Machine-learning estimates, not calculations

The C-on-O substitution with N on the O sublattice as its nearest neighbour in monoclinic Ga2O3 was studied in ML-predicted HSE06, where its neutral complex dissociation energy equals 1.56 eV. Within ML-estimated HSE06, a complex of P substituting for C and a H_i interstitial in diamond is found to have a binding energy with the Fermi level at mid-gap of 0.21 eV. Within estimated HSE06, a H_i interstitial beside an extra, interstitial F atom in diamond cubic Si [Fd-3m] is found to have a reaction energy gain for F_i(+1) + H_i(-1) → F_i–H_i(0) of 1.57 eV. Within ML-predicted HSE06, the Si-on-In substitution immediately neighbouring the Cu_i defect in zinc-blende InP is found to have an equilibrium binding energy at the valence band's top of -0.26 eV. Within ML-HSE06, Be in place of one Al atom paired with La in place of one Al atom in α-Al2O3 is found to have a neutral binding energy of 0.95 eV. Within estimated HSE06, a tin atom occupying a hafnium site next to an extra, interstitial manganese atom in monoclinic HfO2 is found to have a binding energy in the neutral charge state of 0.28 eV. The 1NN complex of an interstitial Cr atom with a single Ga atom replacing Ge in hexagonal GeO2 was studied in ML-predicted HSE06, where its binding energy with the Fermi level at the host's own trapped hole's level equals 0.59 eV. Within estimated HSE06, Y on Ga's site next to a vacancy of Ga in wurtzite GaN [P63mc] is found to have a reaction energy gain for Y_Ga(0) + v_Ga(-3) → Y_Ga–v_Ga(-3) of 0.57 eV. A complex of substitutional zirconium on the boron sublattice and the boron vacancy in h-BN was studied in estimated HSE06, where its fixed-charge binding energy (q = -1) equals 4.4 eV. Within ML-predicted HSE06, a nearest-neighbor pair of a magnesium atom occupying a silicon site and chlorine substituting for silicon in 3C-SiC [F-43m] is found to have a charge-neutral pair binding energy of 3.87 eV. The P_O substitutional defect immediately neighbouring one Si atom in place of a host Zr atom in Hf0.5Zr0.5O2 in hafnia's polar orthorhombic form, with Hf and Zr in alternate (001) planes was studied in ML-predicted HSE06, where its energy released by the reaction P_O(+7) + Si_Zr(0) → P_O–Si_Zr(+7) equals 2.89 eV. Within ML-predicted HSE06, Fe occupying one Zr site adjacent to one Mg atom in place of a host Zr atom in monoclinic ZrO2 [P21/c] is found to have a binding energy of the pair in charge state +2 of 0.23 eV. Within ML-estimated HSE06, a complex of Mn occupying one Al site and a single Si atom replacing Al at nearest-neighbour separation in wurtzite AlN is found to have an equilibrium binding energy at mid-gap of 0.67 eV. A single K interstitial with one Sb atom in place of a host Ga atom as its nearest neighbour in zinc-blende GaP was studied in surrogate HSE06, where its charge-conserving binding energy for Sb_Ga(0) + K_i(+1) + 2 e⁻ → Sb_Ga–K_i(-1) equals 0.3 eV. Within ML-HSE06, Te at a site normally held by S as a nearest neighbour of interstitial Cu in molybdenite (MoS2) [P63/mmc] is found to have a binding energy (positive if they attract) (Te_S(0) + Cu_i(+1) → Te_S–Cu_i(+1)) of 0.05 eV. Within surrogate hybrid DFT (HSE06), a complex of the sodium interstitial and the vanadium interstitial in MgO is found to have a pair binding energy (energy cost of separating the pair) for Fermi energy at the valence band edge of -1 eV.